Machine-learning estimates, not calculations

cubic Sc₂O₃, tin–potassium defect pair (Sn_Sc–Kᵢ) / ML-predicted HSE06 (remark: shallow levels aren't counted) / transition level above valence band (+2/0): 4.03 eV
zinc-blende SiGe in F-43m, Al on Si's site next to P on Si's site, an ordered alloy / ML-estimated HSE06 / binding energy (positive if they attract) (between neutral defects): 1.41 eV
α-quartz SiO₂, beryllium–lithium defect pair (Be_Si–Li_Si) / estimated HSE06 / binding energy (positive if they attract) (Be_Si(0) + Li_Si(+1) → Be_Si–Li_Si(+1)): 2.83 eV
BN in F4̄3m, cubic, gallium–nickel defect pair (Ga_N–Ni_B) / ML-predicted HSE06 (remark: shallow levels aren't counted) / transition level below conduction band (-1/-2): 1.52 eV
Al2O3 in C2/m, I migration by the vacancy mechanism, θ-phase, on O's site, paired with a vacancy of O, charge +1 / ML-estimated r2SCAN / migration barrier: 4.16 eV
4H-SiC, fluorine–magnesium defect pair (F_Si–Mg_Si) / ML-predicted HSE06 (remark: shallow levels aren't counted) / transition level above valence band (-1/-2): 2.67 eV
monoclinic HfO2 in P21/c, Ba on Hf's site next to interstitial N / ML-HSE06 (remark: shallow levels aren't counted) / transition level below conduction band (+3/+1): 4.84 eV
Si, carbon–sodium defect pair (Cᵢ–Naᵢ) / ML-predicted HSE06 / binding energy (positive if they attract) (C_i(-1) + Na_i(+1) + e⁻ → C_i–Na_i(-1)): 1.12 eV
monoclinic ZrO₂, oxygen–strontium defect pair (O_Zr–Sr_Zr) / ML-estimated HSE06 (remark: shallow levels aren't counted) / transition level above valence band (-5/-6): 4.68 eV
Si₂N₂O in Cmc2₁, orthorhombic, cobalt–iron defect pair (Coᵢ–Feᵢ) / estimated HSE06 (remark: shallow levels aren't counted) / transition level below conduction band (+1/0): 1.93 eV
bixbyite In2O3 in Ia-3, Re on In's site next to interstitial H / ML-estimated HSE06 (remark: shallow levels aren't counted) / transition level above valence band (+5/+4): 1.11 eV
zinc-blende GaAs in F-43m, Ca on Ga's site next to interstitial H / estimated HSE06 / binding energy (positive if they attract) (Ca_Ga(-1) + H_i(+1) → Ca_Ga–H_i(0)): 0.79 eV
YOF in R-3m, N migration by the interstitial mechanism, rhombohedral, charge +3 / ML-predicted r2SCAN / migration barrier: 1.16 eV
HfZrO₄ in Pc, monoclinic, gallium–cobalt defect pair (Ga_Zr–Coᵢ), chemically ordered alloy / ML-predicted HSE06 / binding energy (positive if they attract) (Fermi level at the host's own trapped hole's level): 0.84 eV
beta-Ga₂O₃, hafnium–molybdenum defect pair (Hf_Ga–Mo_Ga) / ML-predicted HSE06 / binding energy (positive if they attract) (Fermi level at the conduction band's bottom): 0.07 eV
Ge, V_Ge-mediated Hf_Ge diffusion, -1 charge state / ML-estimated HSE06 / migration barrier: 1.8 eV
AlN, lanthanum–silicon defect pair (La_Al–Si_Al) / surrogate HSE06 (remark: shallow levels aren't counted) / transition level above valence band (+1/0): 5.33 eV
cuprite Cu₂O, fluorine–chlorine defect pair (F_O–Clᵢ) / surrogate HSE06 (remark: shallow levels aren't counted) / transition level below conduction band (+2/+1): 2.03 eV
C in Fd-3m, W on C's site next to a vacancy of C / ML-HSE06 / binding energy (positive if they attract) (W_C(+1) + v_C(-1) → W_C–v_C(0)): 9.72 eV
AlAs, lithium–tungsten defect pair (Li_Al–W_Al) / ML-estimated HSE06 (remark: shallow levels aren't counted) / transition level above valence band (+1/0): 0.92 eV
zinc-blende ZnSe in F-43m, Zr on Zn's site next to interstitial Be / ML-HSE06 (remark: shallow levels aren't counted) / transition level above valence band (+2/+1): 2.08 eV
InGaZnO₄ in P2/m, monoclinic, arsenic–silicon defect pair (As_In–Si_In), chemically ordered alloy / estimated HSE06 / binding energy (positive if they attract) (As_In(0) + Si_In(+1) → As_In–Si_In(+1)): 0.33 eV
rutile TiO₂ in P4₂/mnm, tetragonal, phosphorus–vacancy defect pair (P_O–V_Ti) / ML-predicted HSE06 (remark: shallow levels aren't counted) / transition level above valence band (+3/+1): 1.65 eV
zircon-type HfSiO₄, phosphorus–nitrogen defect pair (P_Si–Nᵢ) / ML-HSE06 (remark: shallow levels aren't counted) / transition level above valence band (0/-1): 4.39 eV
hexagonal La₂O₃, nitrogen–lithium defect pair (N_O–Liᵢ) / estimated HSE06 / binding energy (positive if they attract) (N_O(-1) + Li_i(-1) → N_O–Li_i(-2)): 0.08 eV
MgO, yttrium–vacancy defect pair (Y_Mg–V_O) / surrogate HSE06 (remark: shallow levels aren't counted) / transition level above valence band (0/-1): 6.5 eV
molybdenite (MoS₂) in P6₃/mmc, hexagonal, chlorine–gallium defect pair (Cl_S–Ga_S) / estimated HSE06 (remark: shallow levels aren't counted) / transition level above valence band (0/-1): 1.29 eV
GaN, copper–lithium defect pair (Cu_Ga–Liᵢ) / ML-predicted HSE06 / binding energy (positive if they attract) (between neutral defects): 3.39 eV
ZnO, arsenic–carbon defect pair (As_O–C_O) / ML-HSE06 / binding energy (positive if they attract) (between neutral defects): 1.4 eV